Estimated by a model fitted to DFT

We ran ML-predicted r²SCAN+rVV10 on Mo(100) on Ni<sub>3</sub>Si(100) and found that its work of interfacial separation is 4.99 J/m2.

When Pm-3m FeNi3(111) on R-3m Bi2Se3(0001) is calculated with ML-predicted r²SCAN+rVV10 (remark: this method failed a lab check: work of separation), the work of interfacial separation is 1.22 J/m2.

When RuO<sub>2</sub>(110) on KLaS<sub>2</sub>(0001) is calculated with ML-predicted r²SCAN+rVV10 (remark: this method failed a lab check: work of separation), the work of interfacial separation is 0.53 J/m2.

When P63/mmc Lu(0001) on P42/mnm IrO2(110) is calculated with ML-predicted r²SCAN+rVV10, the work of interfacial separation is 6.08 J/m2.

When rhombohedral InSe(0001) on B(11-20) is calculated with ML-predicted r²SCAN+rVV10, the work of interfacial separation is 1.34 J/m2.

We ran ML-predicted r²SCAN+rVV10 on FeB(210) on GaAs(100) (remark: this method failed a lab check: work of separation) and found that its work of interfacial separation is 1.47 J/m2.

We ran ML-predicted r²SCAN+rVV10 on P21/c TaON(11-1) on P-3m1 SnS2(0001) and found that its work of interfacial separation is 0.31 J/m2.

We ran ML-predicted r²SCAN+rVV10 on ScGe(001) on BaSiN<sub>2</sub>(010) (remark: this method failed a lab check: work of separation) and found that its work of interfacial separation is 0.61 J/m2.

When Cs<sub>2</sub>TeBr<sub>6</sub>(111) on K<sub>2</sub>PdCl<sub>6</sub>(111) is calculated with ML-predicted r²SCAN+rVV10, the work of interfacial separation is 0.22 J/m2.

When YPt<sub>2</sub>(100) on Pb(100) is calculated with ML-predicted r²SCAN+rVV10, the work of interfacial separation is 1.86 J/m2.

When Im-3m V(111) on Pnma SrCaGe(001) is calculated with ML-predicted r²SCAN+rVV10 (remark: this method failed a lab check: work of separation), the work of interfacial separation is 1.84 J/m2.

When PtTe(0001) on Li<sub>2</sub>ZrF<sub>6</sub>(10-10) is calculated with ML-predicted r²SCAN+rVV10 (remark: this method failed a lab check: work of separation), the work of interfacial separation is 0.19 J/m2.

We ran ML-predicted r²SCAN+rVV10 on TiAl(101)/C-terminated W<sub>2</sub>C(110) (ζ-Fe2N type) (remark: this method has passed no lab check, and failed one on pairs that react) and found that its work of separation (WoS) is 3.69 J/m2.

When AcOBr(001) on BeF<sub>2</sub>(10-11) is calculated with ML-predicted r²SCAN+rVV10, the work of interfacial separation is 0.68 J/m2.

We ran ML-predicted r²SCAN+rVV10 on Hf<sub>5</sub>Ge<sub>3</sub>(0001) on TlCl(110) (remark: this method failed a lab check: work of separation) and found that its work of interfacial separation is 1.4 J/m2.

When WP<sub>2</sub>(021) on TeO<sub>2</sub>(100) is calculated with ML-predicted r²SCAN+rVV10 (remark: this method failed a lab check: work of separation), the work of interfacial separation is 0.89 J/m2.